# Estimates from a network trained on simulations for possibly hypothetical materials (not first-principles results)

Crystal  Space group  Method  Remark  Result
junction between Ca₀.₅Sr₀.₅ZrO₃ and AgTaO₃ on a (001) LaScO₃ substrate  -  an ML model of a dielectric-dependent hybrid + SOC  this method failed a lab check  CBO (second layer relative to the first layer) -1.70 eV
LaCo4As3  P4/mmm  ML-DFT-r2SCAN  -  G-modulus 53 GPa